Estimated by a model fitted to DFT

monoclinic HfO2, first-neighbour pair formed by the Re_Hf substitutional defect and Zr substituting for Hf | ML-estimated HSE06 (remark: shallow levels aren't counted) | ε(+1/0) measured down from the conduction band edge 1.97 eV
cubic BAs [F-43m], Na on B's site next to a vacancy of As | ML-HSE06 (remark: shallow levels aren't counted) | thermodynamic +1/0 level above the valence band 0.32 eV
sinoite (Si2N2O), La on Si's site next to Na on Si's site | ML-predicted HSE06 | energy gain upon La_Si(0) + Na_Si(-1) → La_Si–Na_Si(-1) 1.66 eV
Y2O3 [Ia-3], O-site P with an adjacent O vacancy with charge -1, bixbyite | ML-HSE06 | hopping barrier for long-range diffusion 2.92 eV
monoclinic ZrO2, first-neighbour pair formed by a single Cu atom replacing Zr and the C_Zr substitutional defect | ML-HSE06 | fixed-charge binding energy (q = +3) 1.21 eV
wurtzite GaN [P63mc], Y_Ga-Zn_Ga complex | estimated HSE06 | binding energy (positive if they attract) (between neutral defects) 0.12 eV
α-quartz SiO2, Be on Si's site next to Y on Si's site | ML-predicted HSE06 (remark: shallow levels aren't counted) | thermodynamic charge transition level (-1/-2) from the valence band 3.73 eV
diamond cubic Si [Fd-3m], nearest-neighbour configuration of the Cu_Si substitutional defect and one F atom in an interstitial position | ML-predicted HSE06 | pair binding energy for a Fermi level at the conduction band's bottom 0.82 eV
zinc-blende ZnSe, Ge interstitial [+1] | surrogate r2SCAN | migration barrier 0.68 eV
ZrSiO4 [I41/amd], Sb at a site normally held by Si paired with the F interstitial at nearest-neighbour distance | surrogate HSE06 | charge-neutral pair binding energy 4.58 eV
2H-WS2 [P63/mmc], nearest-neighbor pair of a Sb_W substitution and chlorine substituting for sulfur | ML-HSE06 | binding energy (positive if they attract) (Cl_S(+1) + Sb_W(-1) → Cl_S–Sb_W(0)) 0.74 eV
4H-SiC, complex of a Zn atom occupying a C site and interstitial Be | ML-predicted HSE06 | complex binding energy, Zn_C(0) + Be_i(+2) → Zn_C–Be_i(+2) 1.42 eV
bixbyite In2O3, S_O substitution beside cadmium in place of one indium atom | estimated HSE06 | energy released by the reaction Cd_In(-1) + S_O(+4) → Cd_In–S_O(+3) 2.49 eV
HfZrO4 [Pc], gallium replacing an oxygen atom paired with interstitial lithium, an ordered alloy | surrogate HSE06 | complex binding energy with E_F at mid-gap 0.14 eV
HfSiO4, As_O + V_O complex in the -1 charge state, zircon-type | ML-r2SCAN | energy barrier for diffusion (excluding formation) 3.81 eV
hexagonal La2O3, complex of one Ga atom in place of a host La atom and one Re atom in place of a host La atom at nearest-neighbour separation | ML-predicted HSE06 | complex binding energy for total charge -4 0.22 eV
zinc-blende ZnTe, nearest-neighbor pair of a Zn interstitial and Si at a Zn site | ML-HSE06 | binding energy (positive if they attract) (between neutral defects) 1.13 eV
Al2O3 [C2/m], Cu_Al + V_Al complex, q = -5, θ-phase | ML-estimated r2SCAN | rate-limiting migration barrier 2.18 eV
monoclinic Ga2O3, substitutional Nb on the Ga sublattice next to an O_i interstitial | ML-estimated HSE06 (remark: shallow levels aren't counted) | +2/0 charge-state transition energy above the VBM 2.14 eV
wurtzite ZnO [P63mc], Ba in place of one Zn atom next to a Zn atom at an interstitial site | ML-HSE06 | binding energy of the complex formed via Ba_Zn(0) + Zn_i(+2) → Ba_Zn–Zn_i(+2) 0.39 eV
zinc-blende GaAs [F-43m], Sn on the Ga sublattice as a nearest neighbour of the F-on-As substitution | ML-estimated HSE06 | binding energy (positive if they attract) (between neutral defects) 0.98 eV
C-type Sc2O3, S_O-Zr_Sc pair | ML-HSE06 (remark: shallow levels aren't counted) | transition level below conduction band (+3/+1) 4.04 eV
cubic GaSb, Zn at a site normally held by Ga paired with one N atom in place of a host Sb atom at nearest-neighbour distance | surrogate HSE06 | binding energy evaluated at mid-gap 0.26 eV
β-Si3N4, complex of an As_Si substitution and a manganese interstitial | ML-estimated HSE06 | binding energy of the pair in charge state -3 1.64 eV